ML-DD-RSH-CAM predicts that antisite arsenic on the gallium sublattice in AlAs<sub>2</sub>Ga in R3m (remark: further charges may be stable) has a (+/0) charge transition level above the VBM of 1.1 eV.